Estimates for ideal, clean interfaces

formula	theory	ideal work of separation [J/m2]
monoclinic Cu6Sn5(001) deposited on hexagonal NiSb(10-10)	surrogate r2SCAN+rVV10	1.5